{"compound": "NiZn on top of SiGe (100)", "method": "ML-r2SCAN meta-GGA", "interface energy E_int [J/m^2]": 0.5}
{"compound": "Mo8P5 on top of O-terminated diamond (111)", "method": "ML-r2SCAN meta-GGA", "interface energy E_int [J/m^2]": -3.2}
{"compound": "titanium disilicide on top of cadmium selenide (0001)", "method": "ML-r2SCAN meta-GGA", "interface energy E_int [J/m^2]": 0.5}
{"compound": "tantalum ditelluride on top of β-Ga2O3 (100)", "method": "ML-r2SCAN meta-GGA", "interface energy E_int [J/m^2]": 0.9}
{"compound": "Zr2Ag on top of N-terminated diamond (100)", "method": "ML-r2SCAN meta-GGA", "interface energy E_int [J/m^2]": 1.1}
{"compound": "MoNi4 on top of gallium nitride (0001)", "method": "ML-r2SCAN meta-GGA", "interface energy E_int [J/m^2]": 2.1}
{"compound": "ScGa2 on top of gallium nitride (0001)", "method": "ML-r2SCAN meta-GGA", "interface energy E_int [J/m^2]": 0.5}
{"compound": "Zr3Au on top of gallium arsenide (110)", "method": "ML-r2SCAN meta-GGA", "interface energy E_int [J/m^2]": -0.5}